Estimates, from a fitted model

For each compound: ML-estimated static relative permittivity; ML-estimated bulk modulus [gigapascals]; ML-estimated coefficient of linear thermal expansion [×10⁻⁶ K⁻¹]; ML-estimated forbidden gap [eV]; ML-estimated volume per atom [Å³]
Ca4CoIn3O10: 15, 143, 11.6, 2.97, 12.91
IrLa$_2$SrO$_6$: 20, 134, 9.0, 0.71, 14.22
TaTiFeO$_6$: 38, 190, 5.9, 2.14, 11.15
Mg$_3$Nd$_2$Na$_5$F$_{17}$: 8.0, 63, 20.1, 9.67, 12.74
Ca9Ta2ZnGe3O21: 19, 105, 9.5, 4.86, 13.21
PdBr$_4$: 6.5, 14.6, 28.7, 1.15, 28.5
ScI3: 7.4, 13.9, 24.7, 2.76, 38.3
NdBiP2O8: 17, 93, 9.8, 4.42, 13.14
NbTiSmO$_6$: 34, 145, 7.5, 3.54, 12.49
V$_6$Mg$_7$H$_4$O$_{24}$: 8, 82, 10.1, 3.43, 11.14
Rb$_6$P$_2$PdSe$_8$: 7.8, 15.5, 31.6, 2.00, 32.7
Sc$_2$Ba$_3$SO$_9$: 18, 124, 11.1, 4.56, 14.00
Rb$_2$TeO$_4$: 7.1, 32.9, 27.5, 3.58, 19.49
VCaLiO$_4$: 9, 71, 11.1, 3.58, 12.78
LaBTe2O: 13, 29.9, 14.3, 1.74, 25.8
Be$_{0.6}$Zn$_{0.4}$I$_2$: 5.4, 15.1, 24.1, 4.58, 35.1
CrCsP$_2$O$_7$: 6.8, 55, 11.6, 3.20, 14.13
MoBaS$_4$: 11, 30.2, 14.8, 2.06, 27.1
Ag$_{1.8}$Na$_{0.2}$NiF$_4$: 7.8, 73, 19.6, 3.70, 13.01
Be$_{0.8}$Mg$_{0.2}$O: 8.0, 196, 7.6, 9.33, 7.55
Hf$_{0.9}$Y$_{0.1}$O$_{1.943}$ [No. 225]: 30, 199, 8.0, 5.69, 11.53
Li$_3$Bi$_{0.0018}$B$_{0.0572}$SbO$_{4.089}$: 11, 90, 19.3, 4.56, 9.48
RbC4O2N2H3S0.85F0.15: 4.6, 12.5, 27.6, 3.03, 13.02
Cs0.9Rb0.1NdNb2O7: 62, 85, 11.1, 3.61, 15.19
LiScZn2Cl2O3: 9, 54, 13.7, 5.03, 15.23
Al0.94Ga0.06As: 10, 74, 4.6, 2.24, 22.6
CsZr$_{1.15}$Mo$_{0.85}$O$_6$: 17, 65, 10.8, 3.22, 16.78
Ca5Ge2C2O13: 10, 84, 12.8, 5.70, 12.64
EuBS$_3$O$_{11.4}$F$_{0.6}$: 6.1, 37.6, 13.7, 3.58, 12.82
Ge2O4N4S3: 5.7, 15.6, 20.6, 3.61, 17.53
Ru$_2$LiNa$_3$O$_6$: 16, 89, 18.3, 0.22, 10.66
InLuO$_3$: 12, 172, 7.6, 3.65, 13.58